Machine-learning estimates, not calculations

Sc<sub>2</sub>O<sub>3</sub> (Ia-3, No. 206), Pd hopping between interstitial positions, bixbyite, q=+2 by surrogate r²SCAN -> migration barrier 1.89 eV
SiC (F-43m, No. 216), migration of the Ta<sub>Si</sub>–Vac<sub>Si</sub> pair, 3C, q=+1 by surrogate r²SCAN -> migration barrier 5.71 eV